Estimates from a network trained on simulations for real and hypothetical materials (not simulated directly):

ML-HSE06 hybrid DFT gives a potassium substitutional on barium in Ba₂ZrO₄ in I4/mmm (remark: further charges may be stable) a transition level above valence band (+1/0) of 0.56 eV. ML-HSE06 hybrid DFT predicts that a fluorine substitutional on tellurium in magnesium telluride (MgTe) in Pnma (remark: further charges may be stable) has a transition level above valence band (+1/0) of 2.20 eV. ML-r²SCAN+rVV10 with HSE06 band edges predicts that an iron substitutional on lithium in LiInTeS in Cc (remark: further charges may be stable) has a transition level above valence band (+1/0) of 1.70 eV. ML-r²SCAN with HSE06 band edges predicts that an iridium substitutional on oxygen in magnesium orthogermanate (Mg₂GeO₄) in Fd3̄m (remark: further charges may be stable) has a transition level above valence band (+1/0) of 2.80 eV. ML-HSE06 hybrid DFT gives a silicon substitutional on aluminum in zincblende aluminum nitride (remark: further charges may be stable) a transition level above valence band (+1/0) of 4.47 eV. ML-r²SCAN with HSE06 band edges gives F on O's site in Nb2WMo2O14 in Cm (remark: further charges may be stable) a transition level above valence band (+1/0) of 2.94 eV. ML-r²SCAN+rVV10 with HSE06 band edges predicts that a sulfur-site vacancy in Tl₃AsS₃ in R3m (remark: further charges may be stable) has a transition level above valence band (+1/0) of 0.87 eV. ML-DD-RSH-CAM predicts that a selenium-on-zinc antisite defect in zinc selenide (ZnSe) in P6₃mc (remark: further charges may be stable) has a transition level above valence band (+1/0) of 0.87 eV.